Approximate values: calculated results with some random noise added.

Using approximate HSE06, we find that the segregation energy (from the interior of Si) for the Si/Si0.75Ge0.25(001) heterojunction with Li incorporated interstitially at the interface (1.66×10¹⁴ per cm²) (remark: the alloy is an ordered stand-in) is -0.02 eV.
With exchange and correlation described by approximate r2SCAN+rVV10 with HSE06 band edges, the electron barrier from the lower sheet into the upper for the germanium selenide/tin disulfide vdW heterojunction (remark: unreliable, as it has next to no gap) is 0.9 eV.
Estimated lowest energy found relative to the nearest pair (charge -3, 5.67 Å apart) for a defect pair of substitutional Mg on the Ga site and substitutional Cu on the Ga site in cubic AsGa (approximate r2SCAN): about -0.13 eV.
The binding energy (positive if they attract) (Ba_Hf(0) + Si_Hf(0) → Ba_Hf–Si_Hf(0)) for a defect pair of substitutional Si on the Hf site and substitutional Ba on the Hf site in monoclinic HfO2 (No. 14) (remark: the host may rearrange around Ba_Hf–Si_Hf(0); the host may rearrange around Ba_Hf(0)), according to approximate HSE06, is about 1.77 eV.
Evaluating the upper bound on the migration barrier (in all three dimensions) for Mg interstitial migration in monoclinic HfO2 (q = +2) with approximate r2SCAN gives 2.66 eV.
Note on the SrMg2N2(0001)/4H silicon carbide (0001)A heterointerface: conduction offset (film less substrate) with approximate r2SCAN+rVV10 with HSE06 band edges is about -0.8 eV.
System: lanthanum oxyfluoride (001) with a PaIr3(100) overlayer (remark: this method failed a lab check: a barrier's change between two metals on one substrate); functional: approximate r2SCAN+rVV10 with HSE06 band edges; electron barrier: about 3.2 eV.
Density functional theory with approximate HSE06 puts the binding energy (positive if they attract) (F_O(-1) + F_O(0) → F_O–F_O(-1)) for a defect pair of substitutional F on the O site and substitutional F on the O site in bixbyite O3Y2 at about 0.2 eV.
With the approximate r2SCAN+rVV10 functional, the work of separation for yttrium orthosilicate (10-1) on a barium hexafluorosilicate (11-20) substrate works out to about 0.97 J/m².
